Surrogate-model predictions

ML-predicted r²SCAN+rVV10 gives HfC(100) grown on Rb2SnCl6(100) (remark: this method failed a lab check: work of separation) an ideal work of separation of 0.3 J m-2.
ML-predicted r²SCAN+rVV10 gives zinc-blende BN(110) grown on Li2CeP2(0001) an ideal work of separation of 0.9 J m-2.
ML-predicted r²SCAN+rVV10 predicts that Pm-3m YMg(100) on P63/mmc Ti(0001) has an ideal work of separation of 2.8 J m-2.
ML-predicted r²SCAN+rVV10 predicts that Al(111) grown on V6Si5(110) has an ideal work of separation of 2.9 J m-2.